Estimates, from a fitted model

compound | ML-estimated room-temperature thermal conductivity [W/(cm K)]
ZnSc2S3.08Se0.92 is 0.0289
KVGaS3 is 0.0169
LiBrO3 is 0.0143
FeNiO2 (space group #166) is 0.132
Ba2SiSe4 is 0.0082
CeMn4P12 is 0.106
Dy3Al5O12 is 0.092
Sr0.97Ga0.0002Fe0.0198Pt0.005CO3 is 0.0152
SrSb2F12 is 0.0135
In2CoO4 is 0.078
BaGa2SnTe6 is 0.0055
Ca3.39Dy0.61Bi3 (space group I-43d) is 0.0097
TlAs2HO7 is 0.0211
KZnBi is 0.0211
Gd1.7La0.3Zr2O7 is 0.0158
Pb0.64Sn0.36S is 0.0062
BaCaHfSnO6 is 0.0347
Tb3Yb3As4 is 0.0169
SbMnRuO6 is 0.095
K0.95Rb0.05I (space group #225) is 0.0185
BeSnP2 is 0.193
LiY0.11Lu0.89F4 is 0.0401
Dy2InIr2 is 0.150
Sn0.5Pb0.5I2 is 0.00470